Estimates from a network trained on simulations for materials that may not exist.

With ML-DFT (r2SCAN), we obtain for Cu₁₁Sb₃ [Amm2] an imaginary dielectric function ε_2 (interband only) at 0.5 eV of 75.
Calculations on CoPd₂Au₄Zn₅ [P4/mmm] with ML-DFT (r2SCAN) yield an imaginary dielectric function ε_2 (interband only) at 0.5 eV of 91.